Neural-network predictions for possibly hypothetical materials (not calculations):

PbC$_2$O$_4$ [C2/c]
functional: ML-HSE06
estimated smallest direct gap including spin–orbit coupling (SOC): 4.57 eV

HfNi$_8$ [I4/mmm]
functional: ML-r2SCAN
13 component of the elastic stiffness tensor in Voigt notation: 170 GPa

Co$_4$NiGa$_3$ [Pmm2]
functional: ML-r2SCAN
Fermi-level density of states: 0.510 per eV per atom

Mn3CuPt4 [Cmmm]
functional: ML-r2SCAN
13 component of the elastic stiffness tensor in Voigt notation: 148 GPa

Y$_2$Ge$_2$O$_7$(100) on top of LaGaO$_3$(110)
functional: ML-r2SCAN+rVV10
interface dipole potential step ΔV: 1.21 eV

Y$_2$Mg$_2$O$_7$ [C2/m]
functional: ML-r2SCAN+U shifted to the HSE06 gap
Δn at 589 nm: 0.101

Ba$_4$SrCa$_6$Pr$_3$Ga$_3$S$_{20}$ [Cmc2$_1$], 300 K
functional: ML-r2SCAN+rVV10
phonon frequency below which 90% of the heat is carried: 113 cm-1

Mo$_2$PtO$_6$ [C2/m]
functional: ML-r2SCAN
site magnetic moment (max.): 0.50 μB